Machine-learning estimates, not calculations

1. 4H-SiC, As on Si's site next to interstitial Mn: estimated HSE06 (remark: shallow levels aren't counted) +1/0 thermodynamic level below the CBM 0.46 eV